K2Np2PuS6 in C2/m; ML-HSE06; predicted electronic band gap 0.70 eV
GaO4V in Pnma; ML-HSE06; predicted electronic band gap 4.74 eV
Au6Fe5Ga in Cmmm; ML-HSE06; predicted electronic band gap 0.00 eV
Al11As6Li5S3SiTe9 in P1; ML-G0W0 with spin-orbit coupling; predicted electronic band gap 2.89 eV
Al2CdSe7Y2 in Fmmm; ML-HSE06; predicted electronic band gap 2.05 eV
As8B6Fe4O45V12 in C2/c; ML-HSE06; predicted electronic band gap 2.24 eV
SnHg5Pd3Pb3Se in Pccm; ML-HSE06; predicted electronic band gap 0.00 eV
AgCl4H20N14Si20 in P-1; ML-HSE06; predicted electronic band gap 2.29 eV
S3Sr2Zn in Cc; ML-DD-r²SCANH with spin-orbit coupling; predicted electronic band gap 4.15 eV
CaCl2F8 in C2/m; ML-HSE06; predicted electronic band gap 5.08 eV
YAgP2S6 in P-31c; ML-HSE06; predicted electronic band gap 3.21 eV
Ag2AlClF14H4InNa2Tl3 in P1; ML-HSE06; predicted electronic band gap 4.34 eV
AgBr4Mn in C2/m; ML-HSE06; predicted electronic band gap 0.00 eV
C4Li20N8O12P3Ta in P1; ML-GW (G0W0 from r²SCAN); predicted electronic band gap 6.56 eV
AuCdKS2 in P2/c; an ML model of an optimally tuned hybrid with spin-orbit coupling; predicted electronic band gap 3.53 eV
H33C29N4O5 in Pnna; ML-HSE06; predicted electronic band gap 1.38 eV
RbYCu2B2As6 in P-3; ML-HSE06; predicted electronic band gap 0.50 eV
OY2 in P4/nmm; ML-HSE06; predicted electronic band gap 0.00 eV
Er3GaS6 in Pnnm; ML-HSE06 (remark: 4f levels left out); predicted electronic band gap 1.77 eV
Br5Te2 in C2/c; ML-HSE06; predicted electronic band gap 0.93 eV
F4FeNbO2 in C2/c; ML-HSE06; predicted electronic band gap 4.28 eV
high-temperature B3H12Y; ML-HSE06; predicted electronic band gap 5.88 eV
Nb2O6Sn in R3m; ML-HSE06; predicted electronic band gap 3.17 eV
Ce14Pu7Bi2S45 in Amm2; ML-GW (G0W0 from r²SCAN); predicted electronic band gap 0.96 eV